Predictions of a model fitted to DFT for possibly hypothetical materials

| compound | symmetry | method | reflectivity (633 nm) [%] |
|---|---|---|---|
| Pd<sub>2</sub>Ag<sub>3</sub>Zn<sub>3</sub> | I4mm | ML-r²SCAN | 83.1 |